Approximate values from a learned model for materials that may not exist (not first-principles results)

formula	symmetry	theory	estimated band-gap energy [eV]
CuBa31O32	P31	ML-hybrid DFT (HSE06)	2.53